Surrogate-model predictions

{"compound": "tetragonal CuInSe₂(110)/cuprite Cu₂O(110) interface", "method": "ML-predicted r2SCAN+rVV10", "work of separation W_sep [J m⁻²]": 1.19}